Neural-network predictions for known or invented materials.

| compound | theory | remark | electron barrier from the first layer into the second [eV] |
|---|---|---|---|
| junction between CdTe and CdMgTe (Cd fraction 0.6875) on AlAs(110) | ML-HSE06 + SOC | this method failed a lab check | 0.24 |
| junction between GaAsSb (Sb fraction 0.5) and InAs on InP(001) | ML-HSE06 + SOC | this method failed a lab check | -0.64 |
| Si0.9375Ge0.0625/Ge on GaAs(001) | ML-HSE06 + SOC | this method failed a lab check | 0.66 |
| junction between Si0.53125Ge0.4375Sn0.03125 and Si on Ge(110) | ML-HSE06 + SOC | this method failed a lab check | -0.30 |
| In0.5Ga0.5As/In0.6875Al0.25Ga0.0625As0.9375P0.0625 on InP(001) | ML-HSE06 + SOC | this method failed a lab check | 0.19 |
| junction between HgMgS (Hg fraction 0.6875) and Hg0.375Zn0.3125Mg0.3125S0.875Te0.125 on GaAs(001) | ML-HSE06 + SOC | this method failed a lab check | 0.54 |
| junction between GaAs and Al0.8125Ga0.1875As0.6875Sb0.3125 on GaAs(001) | ML-HSE06 + SOC | this method failed a lab check | 0.12 |
| junction between ZnO and In0.0625Al0.4375Ga0.5N on GaN(0001) | ML-HSE06 + SOC | this method failed a lab check | 0.68 |